Estimates from a network trained on simulations for known or invented materials (not first-principles results).

crystal  symmetry  case  functional  remark  result
Hf(0001)–zircon-type YVO4(110) interface  -  -  ML-r²SCAN+rVV10 with HSE06 band edges  -  electron Schottky barrier 0.3 eV
rhombohedral GeTe(11-20) deposited on rhombohedral CuRhO2(10-14)  -  -  ML-r²SCAN+rVV10  this method failed a lab check  work of separation (WoS) 1.6 J m⁻²
amorphous Si61Y29B10 oxide  -  -  ML-r²SCAN+rVV10  a learned potential made the glass  Young's modulus 74 GPa
Pt(001)–orthorhombic perovskite-type YAlO3(100) interface  -  -  ML-r²SCAN+rVV10  this method failed a lab check  interfacial cleavage energy 1.6 J m⁻²
hexagonal GaN  No. 186  point defect Zn_Ga, growth conditions most conducive to defect formation  ML-r²SCAN with HSE06 band edges  further charges may be stable  formation energy (EF = Eg/2) 1.5 eV
Ac4PtS3O3F4  P-3m1  -  ML-r2SCAN meta-GGA  -  effective hole mass 1.9 mₑ
orthorhombic Zn2Sc2O5  No. 62  (100) face, from the bulk band edges  ML-HSE06 hybrid DFT  -  ionization potential 6.5 eV
rhombohedral IrMoO6  No. 148  -  ML-r²SCAN+U  -  modulus of rigidity 78 GPa